Calculated results with some random noise added

Formula & Space group & System & Theory & Remark & Result \\
\hline
SiO2 & - & diffusing Hf interstitials in charge state +4, α-quartz & approximate r2SCAN & r2SCAN's barrier changed by +0.37 eV from the smaller supercell to the larger, so it may not be converged in the cell's size & rate-limiting migration barrier (along [0 0 1]) 1.22 eV \\
4H-SiC & P63mc & first-neighbour pair formed by one Cl atom in place of a host C atom and Si on the C sublattice & approximate HSE06 & - & binding energy (positive if they attract) (Cl_C(0) + Si_C(0) → Cl_C–Si_C(0)) 0.21 eV \\
rhombohedral perovskite LaAlO3 & - & nitrogen on the oxygen site & approximate HSE06 & - & E(+3/0) − E_VBM 0.89 eV \\
rutile TiO2 & - & La in interstitial configuration carrying total charge +3 & approximate HSE06 & The r2SCAN search in the smaller supercell gave a path whose top lies 0.3 eV above this path's highest saddle in that same cell; r2SCAN's barrier changed by -0.38 eV from the smaller supercell to the larger, so it may not be converged in the cell's size; In r2SCAN a form with the displaced host atom further from the guest, or the host further rearranged, lies up to 0.7 eV below the lowest compact form & diffusion barrier (in all three dimensions) 1.64 eV \\
β-Si3N4 & - & N vacancy beside a Si_N substitution & approximate HSE06 & - & (+3/+2) level measured from the valence band maximum -0.11 eV \\
fluorite CaF2 & - & single La atom replacing Ca adjacent to the Ca monovacancy & approximate HSE06 & the host may rearrange around La_Ca–v_Ca(+1) & thermodynamic +1/0 level above the valence band 1.5 eV \\
wurtzite GaN & - & Al_Ga-Mg_Ga complex & approximate HSE06 & - & association energy for Al_Ga(0) + Mg_Ga(0) → Al_Ga–Mg_Ga(0) 0.04 eV \\
monoclinic ZrO2 & P21/c & F on the O sublattice adjacent to one Ga atom in place of a host Zr atom & approximate HSE06 & - & binding energy, neutral complex from neutral partners 4.72 eV \\